ML estimates for known or invented materials (not first-principles results).

[ML-DFT (r2SCAN)] Ca₂Pd₂Pt₆ScZr₃ in P6̄m2: hyperbolic window width = 0.000 eV
[ML-DFT (r2SCAN)] Sr2La3Pd2 in C2/m: hyperbolic window width = 0.000 eV